| compound | symmetry | theory | result |
|---|---|---|---|
| BeMgSi2N4 | I-4 | ML-r2SCAN, averaged at 300 K, over all directions | direction-averaged hole mass 1.86 m_e |
| Sc3Rb8Si12O30F5 | P21212 | ML-DFT-r2SCAN | m_h 12.6 m_e |
| NdThB2CN3 | R32 | ML-DFT-r2SCAN | m_h 0.87 m_e |
| CdBeRb2Cs2As6 | R-3m | ML-r2SCAN+rVV10 | m_h 0.87 m_e |
| RbTlO2 | R-3m | ML-DFT-r2SCAN | m_h 2.18 m_e |
| CrPm2Li2SbS8 | Cm | ML-r2SCAN+U | m_h 1.59 m_e |
| C2H5As3O4S2 | P-1 | ML-r2SCAN+rVV10 | m_h 2.66 m_e |
| Be4N2HF | I-42m | ML-r2SCAN+rVV10 | m_h 1.20 m_e |